Machine-learning estimates, not calculations

compound, functional, remark, ideal work of separation (W_sep) [J m⁻²]
film of cubic Ni₃Si(110) on cubic Ag(110), ML-predicted r2SCAN+rVV10, -, 3.12
film of tetragonal CoPt(001) on hexagonal YCuO₂(11-22), ML-predicted r2SCAN+rVV10, this method failed a lab check: work of separation, 1.65
film of tetragonal FePt(101) on hexagonal TaB₂(0001), ML-predicted r2SCAN+rVV10, -, 5.02
film of cubic RuSe₂(100) on tetragonal InGaP₂(112) [zincblende (110)], ML-predicted r2SCAN+rVV10, -, 0.93
film of tetragonal BaCu₂O₂(001) on tetragonal Ba₃In₂O₆(001), ML-predicted r2SCAN+rVV10, -, 1.68
film of cubic KMnF₃(111) on cubic Cu₂O(111), ML-predicted r2SCAN+rVV10, -, 1.13
Pm-3m FeCo(110) on Pm-3m ErMg(110), ML-predicted r2SCAN+rVV10, -, 3.3
film of trigonal Co₂AlSi₂(0001) on orthorhombic YGe(010), ML-predicted r2SCAN+rVV10, -, 2.26
film of monoclinic Ta₂Te₃(20-1) on cubic LaRh₂(111), ML-predicted r2SCAN+rVV10, -, 1.49
film of tetragonal Ta₂Ni(101) on tetragonal La₂BiO₂(103), ML-predicted r2SCAN+rVV10, -, 2.34
film of trigonal Ti₂O(0001) on orthorhombic CsPbBr₃(010), ML-predicted r2SCAN+rVV10, this method failed a lab check: work of separation, 2.13
film of cubic HfN(100) on orthorhombic Ca₂SnO₄(010), ML-predicted r2SCAN+rVV10, this method failed a lab check: work of separation, 2.72